Estimates for ideal, clean interfaces

Task: estimate the ML-estimated r2SCAN+rVV10 result for the I4/mmm Y₂BiO₂(103)/R-3m Sb(0001) interface.
Answer: interface separation energy 0.59 J m⁻²

Task: estimate the ML-estimated r2SCAN+rVV10 result for the P6₃/mmc Li₃P(10-10)/P-42₁m AgYTe₂(101) interface.
Answer: interface separation energy 0.45 J m⁻²

Q: What does ML-estimated r2SCAN+rVV10 give for Fm-3m HfN(100) on Pm-3m FeRh(100)?
A: The interface separation energy is 3.01 J m⁻².

Q: What does ML-estimated r2SCAN+rVV10 give for I4/mmm VNi3(112) on P63/mmc Zr(0001)?
A: The interface separation energy is 4.67 J m⁻².

Q: What does ML-estimated r2SCAN+rVV10 give for the Pnma Ir₂Si(010)/Pm-3n Nb₃Ge(100) interface?
A: The interface separation energy is 4.52 J m⁻².

Task: estimate the ML-estimated r2SCAN+rVV10 result for Pm-3m TbMg(100) on Cmcm Hf3AlN(021).
Answer: interface separation energy 2.81 J m⁻²

Q: What does ML-estimated r2SCAN+rVV10 give for the Pm-3m ZrRh₃(100)/P4₂/mnm IrO₂(110) interface?
A: The interface separation energy is 3.98 J m⁻².

Task: estimate the ML-estimated r2SCAN+rVV10 result for MgB-terminated MgB₂(10−14) with a Sc(0001) overlayer (remark: this method has passed no lab check, and failed one on pairs that react).
Answer: work of interfacial separation per unit area 3.19 J m⁻²